Estimated by a model fitted to DFT

Interstitial Be next to interstitial Ga in wurtzite GaN in P63mc was studied in ML-predicted HSE06 (remark: shallow levels aren't counted), where its thermodynamic charge transition level (+3/+2) from the valence band equals 2.51 eV.
Within ML-HSE06, the first-neighbour pair formed by Na at a site normally held by Ti and a vacancy on the O sublattice in anatase TiO2 (remark: shallow levels aren't counted) is found to have a ε(+2/+1) − E_V of 0.96 eV.
Within estimated r2SCAN, the As_O-V_O pair carrying total charge +3 in hafnon, HfSiO4 is found to have a hopping barrier for long-range diffusion of 2.83 eV.
A nearest-neighbor pair of an extra, interstitial K atom and Ag replacing a Si atom in α-quartz SiO2 in P3221 was studied in ML-estimated HSE06, where its pair binding energy at total charge 0 equals 2.26 eV.
Within surrogate HSE06, I on Si moving with a neighbouring V_Si carrying total charge +1 in SiC (4H) is found to have a migration enthalpy of 5.88 eV.
Within surrogate HSE06, Sr on Si's site next to a vacancy of Si in beta-Si3N4 (remark: shallow levels aren't counted) is found to have a transition level above valence band (-1/-2) of 2.32 eV.
Cd occupying one B site with C substituting for N as its nearest neighbour in h-BN in P63/mmc was studied in ML-HSE06 (remark: shallow levels aren't counted), where its energy of the +1/0 transition above the valence band top equals 0.87 eV.
The La_Ge-Li_Ge pair in rutile GeO2 in P42/mnm was studied in ML-estimated HSE06 (remark: shallow levels aren't counted), where its location of ε(-3/-4) above the valence band edge equals 2.74 eV.
Within ML-predicted HSE06, the Be_i-K_i pair in cubic Y2O3 (remark: shallow levels aren't counted) is found to have a ε(+3/+1) referenced to the valence band edge of 4.03 eV.
Within ML-HSE06, the Hf_Ga-Se_As complex in ZB GaAs (remark: shallow levels aren't counted) is found to have a ε(+2/0) referenced to the valence band edge of 1.11 eV.
Within surrogate r2SCAN, the interstitial Pd atom, q = +1 in ZnTe (zinc-blende) is found to have a rate-limiting migration barrier of 0.3 eV.
Ca on Zr's site next to interstitial C in monoclinic ZrO2 was studied in surrogate HSE06, where its binding energy of the neutral pair equals 4.67 eV.
Within ML-estimated HSE06, the V_Al defect directly beside La at a site normally held by Al in w-AlN is found to have a complex binding energy with E_F at the valence band's top of 0.59 eV.
An interstitial Ni atom as a nearest neighbour of the C monovacancy in C in Fd-3m was studied in surrogate HSE06, where its association energy for v_C(-1) + Ni_i(+1) → v_C–Ni_i(0) equals 6.51 eV.
Within ML-HSE06, Si on Ga's site next to interstitial Cr in β-Ga2O3 in C2/m (remark: shallow levels aren't counted) is found to have a +4/+3 level below the conduction band minimum of 3.1 eV.
A single C atom replacing Sn directly beside Na occupying one Sn site in alpha-SnO in P4/nmm was studied in surrogate HSE06, where its binding energy (positive if they attract) (between neutral defects) equals 0.91 eV.
A complex of Ge substituting for B and the Ga-on-As substitution at nearest-neighbour separation in cubic BAs in F-43m was studied in ML-predicted HSE06, where its equilibrium binding energy at mid-gap equals 1.06 eV.
Na at a site normally held by Hf immediately neighbouring the O monovacancy in monoclinic HfO2 was studied in surrogate HSE06 (remark: shallow levels aren't counted), where its thermodynamic charge transition level (+2/+1) from the valence band equals 0.36 eV.
Ca in place of one Al atom paired with an extra, interstitial O atom in α-Al2O3 was studied in surrogate HSE06, where its Fermi-level-dependent binding energy at mid-gap equals 0.65 eV.
Within estimated HSE06, a vacancy of O next to interstitial Fe in cuprite Cu2O is found to have a fixed-charge binding energy (q = +1) of 0.43 eV.
The Cu interstitial and the Cu interstitial on neighbouring sites in fluorite CaF2 was studied in estimated HSE06, where its energy released by the reaction Cu_i(+1) + Cu_i(+1) → Cu_i–Cu_i(+2) equals -0.03 eV.
Within ML-predicted HSE06, Li on Mg's site next to Nb on Mg's site in rock-salt MgO (remark: shallow levels aren't counted) is found to have a thermodynamic charge transition level (0/-1) from the valence band of 5.81 eV.
In on Si's site next to Ti on Si's site in silicon was studied in ML-predicted HSE06, where its binding energy (positive if they attract) (In_Si(-1) + Ti_Si(0) → In_Si–Ti_Si(-1)) equals 0.13 eV.
The Mg-on-Sn substitution directly beside a single H interstitial in rutile SnO2 was studied in estimated HSE06 (remark: shallow levels aren't counted), where its +1/0 level, VBM-referenced equals 0.65 eV.